Estimates for ideal, clean interfaces

Compound	Method	Remark	Interface separation energy [J/m^2]
Pt(001) on B-ended ScB2(11−21) (aluminium diboride structure)	ML-r2SCAN+rVV10	this method has passed no lab check, and failed one on pairs that react	5.1